ML-PBEsol + SOC predicts that orthorhombic PdSi$_2$ (#58) has a resistivity at 300 K of 24 μΩ cm.
ML-r2SCAN gives tetragonal Fe$_2$Pd$_3$ (#139) a resistivity at 300 K of 4.0 μΩ cm.
ML-r2SCAN predicts that hexagonal Ca$_8$Ni$_3$Pt (#189) has a resistivity at 300 K of 32 μΩ cm.
ML-r2SCAN gives tetragonal CaNi$_4$Sn$_2$ (#140) a resistivity at 300 K of 25 μΩ cm.
ML-PBEsol predicts that NpPt2 (Fd-3m) has a resistivity at 300 K of 47 μΩ cm.
ML-PBEsol predicts that YCu4Al (Cmmm) has a resistivity at 300 K of 11 μΩ cm.
ML-r2SCAN predicts that rhombohedral La$_4$Zn$_3$Ga (#166) has a resistivity at 300 K of 101 μΩ cm.
ML-r2SCAN predicts that monoclinic Er$_2$BeAl$_2$Fe$_7$ (#12) has a resistivity at 300 K of 42 μΩ cm.
ML-PBEsol gives GaV4S8 (F-43m) a resistivity at 300 K of 140 μΩ cm.
ML-r2SCAN gives tetragonal Sc$_7$CuBi$_4$SeS$_4$ (#123) a resistivity at 300 K of 47 μΩ cm.
ML-r2SCAN gives orthorhombic LaCoGa$_4$ (#51) a resistivity at 300 K of 57 μΩ cm.
ML-PBEsol + SOC gives Ca2Ni2Cu (Immm) a resistivity at 300 K of 10 μΩ cm.
ML-r2SCAN predicts that tetragonal Zr$_4$Ga$_{16}$Co$_6$Ni$_{12}$Mo (#123) has a resistivity at 300 K of 36 μΩ cm.
ML-r2SCAN gives tetragonal TaFe$_3$ (#123) a resistivity at 300 K of 19 μΩ cm.
ML-PBEsol predicts that cubic ruthenium monosilicide (#221) has a resistivity at 300 K of 4.2 μΩ cm.
ML-r2SCAN gives orthorhombic Cs$_3$CdCu$_4$Si$_4$ (#71) a resistivity at 300 K of 41 μΩ cm.